# Estimates from a network trained on simulations for known or invented materials

ML-r²SCAN+rVV10 with HSE06 band edges run on hexagonal C(0001)/tetragonal ZnGeP2(100) contact (remark: this method failed a lab check) finished: Ec − EF at the interface = 0.9 eV
ML-r²SCAN+rVV10 with HSE06 band edges run on cubic Pd3Sn(111)/cubic CaS(100) contact, coincidence cell 2 (remark: this method failed a lab check) finished: Ec − EF at the interface = 1.3 eV
ML-r²SCAN+rVV10 with HSE06 band edges run on cubic FeCo(110)/rhombohedral LaCuO2(01-12) contact (remark: this method failed a lab check) finished: Ec − EF at the interface = 1.5 eV
ML-r²SCAN+rVV10 with HSE06 band edges run on hexagonal V2AlC(10-10)/cubic Rb2PtCl6(100) contact, coincidence cell 3 (remark: this method failed a lab check) finished: Ec − EF at the interface = 0.7 eV